Machine-learning estimates, not calculations

The Ga_Cd-Be_i complex in zinc-blende CdTe was studied in ML-HSE06, where its binding energy (attraction positive) for Ga_Cd(+1) + Be_i(0) → Ga_Cd–Be_i(+1) equals 0.27 eV.

Within ML-predicted HSE06, the Ca_Si substitutional defect in the first coordination shell of an interstitial Ni atom in diamond cubic Si (Fd-3m) is found to have a binding energy (positive if they attract) (Ca_Si(0) + Ni_i(0) → Ca_Si–Ni_i(0)) of 0.95 eV.

As substituting for N paired with an Y atom occupying a B site in bulk hexagonal BN was studied in estimated HSE06, where its binding energy (positive if they attract) (As_N(+2) + Y_B(+1) → As_N–Y_B(+3)) equals 1.79 eV.

The Be_Al-H_i complex in α-Al2O3 was studied in estimated HSE06, where its Fermi-level-dependent binding energy at the valence band's top equals 0.02 eV.

The 1NN complex of Ga occupying one S site with Li on the W sublattice in 2H-WS2 (P63/mmc) was studied in surrogate HSE06, where its binding energy of the pair in charge state 0 equals 2.45 eV.

Sb on the Ge sublattice next to Ga occupying one Ge site in diamond-cubic Ge (Fd-3m) was studied in surrogate HSE06, where its pair binding energy (Ga_Ge(-1) + Sb_Ge(+1) → Ga_Ge–Sb_Ge(0)) equals 0.44 eV.

The 1NN complex of one Ca atom in place of a host Hf atom with one N atom in place of a host O atom in HfZrO4 (Pc) (an ordered alloy) was studied in ML-predicted HSE06, where its binding energy (positive if they attract) (between neutral defects) equals 2.54 eV.

A Na atom occupying an Al site next to interstitial Mn in wurtzite AlN was studied in ML-HSE06, where its binding energy with pair and constituents neutral equals 5.57 eV.

The C_O-Se_O pair in β-Ga2O3 was studied in surrogate HSE06, where its neutral complex dissociation energy equals 0.83 eV.

Within surrogate HSE06, a complex of an In_C substitution and a C_i interstitial in 4H-SiC (P63mc) is found to have a binding energy (positive if they attract) (In_C(+1) + C_i(+2) → In_C–C_i(+3)) of 1.61 eV.

Within ML-HSE06, Ba replacing a Zr atom paired with P replacing a Zr atom in m-ZrO2 is found to have a binding energy (positive if they attract) (Ba_Zr(0) + P_Zr(+1) → Ba_Zr–P_Zr(+1)) of 1.54 eV.

Within ML-HSE06, the Y_Ti-Fe_i pair in anatase (TiO2) is found to have a binding energy of the pair in charge state +3 of 0.19 eV.

The 1NN complex of substitutional Fe on the Hf site with Ba substituting for Hf in monoclinic HfO2 was studied in surrogate HSE06, where its equilibrium binding energy at the host's own trapped hole's level equals 0.39 eV.

Cu on Zn's site next to Ga on O's site in wurtzite ZnO was studied in estimated HSE06, where its association energy for Cu_Zn(0) + Ga_O(+3) → Cu_Zn–Ga_O(+3) equals 0.95 eV.

A nearest-neighbor pair of Cd replacing a Si atom and C substituting for Si in SiGe, ordered as zinc blende (the real alloy is random) was studied in estimated HSE06, where its binding energy (positive if they attract) (between neutral defects) equals 0.36 eV.

Within ML-estimated HSE06, the nearest-neighbour configuration of Te occupying one As site and Si occupying one Ga site in zinc-blende GaAs is found to have a binding energy with pair and constituents neutral of -0.25 eV.